Machine-learning estimates, not calculations

Q: What does estimated r2SCAN+rVV10 give for CsCl-type NdCd(110) covered by L12 HfIr$_{3}$(111)?
A: The work of separation per unit area is 3.43 J/m2.

Q: What does estimated r2SCAN+rVV10 give for tetragonal Ba$_{4}$Sb$_{2}$O(001) covered by fcc gold(100) (remark: this method failed a lab check: work of separation)?
A: The work of separation per unit area is 1.22 J/m2.

Q: What does estimated r2SCAN+rVV10 give for orthorhombic Ir$_{2}$Si(100) covered by orthorhombic iron monoboride (210)?
A: The work of separation per unit area is 4.24 J/m2.

Q: What does estimated r2SCAN+rVV10 give for cubic rubidium iodide (110) covered by rhombohedral antimony(0001) (remark: this method failed a lab check: work of separation)?
A: The work of separation per unit area is 0.2 J/m2.

Task: estimate the estimated r2SCAN+rVV10 result for Im-3m Mo(110) on Cmcm ZrSi(001).
Answer: work of separation per unit area 4.01 J/m2

Q: What does estimated r2SCAN+rVV10 give for orthorhombic dicobalt silicide (101) covered by fcc gold(110)?
A: The work of separation per unit area is 3.06 J/m2.

Q: What does estimated r2SCAN+rVV10 give for Pbam Y4C5(010) on I41/a CaWO4(112) (remark: this method failed a lab check: work of separation)?
A: The work of separation per unit area is 1.48 J/m2.

Task: estimate the estimated r2SCAN+rVV10 result for tetragonal InGaSb$_{2}$(112) [zincblende (110)] covered by cubic NbRuSb(110).
Answer: work of separation per unit area 2.1 J/m2

Task: estimate the estimated r2SCAN+rVV10 result for Cr(110) on HfO2(100) (polar orthorhombic hafnia structure) (remark: this method failed a lab check: a work of adhesion's change between two substrates).
Answer: interface separation energy 2.21 J/m2

Q: What does estimated r2SCAN+rVV10 give for trigonal SrGeTeO$_{6}$(0001) covered by rhombohedral zinc metatitanate (0001)?
A: The work of separation per unit area is 1.26 J/m2.

Task: estimate the estimated r2SCAN+rVV10 result for tetragonal Ti$_{5}$Si$_{4}$(001) covered by cubic cobalt aluminide (110).
Answer: work of separation per unit area 3.33 J/m2

Q: What does estimated r2SCAN+rVV10 give for xenotime terbium phosphate (110) covered by tetragonal strontium hydride bromide (001)?
A: The work of separation per unit area is 0.38 J/m2.

Q: What does estimated r2SCAN+rVV10 give for Pm-3m ThRh3(111) on P4/nmm NdOBr(001) (remark: this method failed a lab check: work of separation)?
A: The work of separation per unit area is 0.58 J/m2.

Q: What does estimated r2SCAN+rVV10 give for monoclinic NdCuS$_{2}$(001) covered by CsCl-type TbZn(110) (remark: this method failed a lab check: work of separation)?
A: The work of separation per unit area is 1.73 J/m2.

Task: estimate the estimated r2SCAN+rVV10 result for cubic TiRu(111) covered by hexagonal Nb$_{5}$N$_{6}$(0001).
Answer: work of separation per unit area 4.04 J/m2

Q: What does estimated r2SCAN+rVV10 give for tetragonal iron palladium (101) covered by orthorhombic nickel monosilicide (001)?
A: The work of separation per unit area is 3.32 J/m2.

Q: What does estimated r2SCAN+rVV10 give for trigonal lanthanum oxysulfide (0001) covered by hexagonal hafnium(10-10) (remark: this method failed a lab check: work of separation)?
A: The work of separation per unit area is 1.89 J/m2.

Task: estimate the estimated r2SCAN+rVV10 result for skutterudite iridium triarsenide (100) covered by cubic SnF$_{3}$(100).
Answer: work of separation per unit area 0.34 J/m2

Q: What does estimated r2SCAN+rVV10 give for monoclinic Ba$_{3}$P$_{14}$(010) covered by orthorhombic copper germanide (001) (remark: this method failed a lab check: work of separation)?
A: The work of separation per unit area is 0.86 J/m2.

Q: What does estimated r2SCAN+rVV10 give for tetragonal hafnium dihydride (101) covered by hexagonal AuSn(0001)?
A: The work of separation per unit area is 2.09 J/m2.

Task: estimate the estimated r2SCAN+rVV10 result for monoclinic magnesium tungstate (010) covered by tetragonal TaMoN(001) (remark: this method failed a lab check: work of separation).
Answer: work of separation per unit area 0.99 J/m2

Q: What does estimated r2SCAN+rVV10 give for orthorhombic Bi$_{2}$GeO$_{5}$(100) covered by tetragonal tungsten disilicide (110) (remark: this method failed a lab check: work of separation)?
A: The work of separation per unit area is 1.84 J/m2.

Q: What does estimated r2SCAN+rVV10 give for monoclinic scandium niobate (110) covered by ferroelectric orthorhombic hafnium oxide (110)?
A: The work of separation per unit area is 3.03 J/m2.

Task: estimate the estimated r2SCAN+rVV10 result for Fm-3m LuS(100) on Fd-3m LaPt2(110).
Answer: work of separation per unit area 2.24 J/m2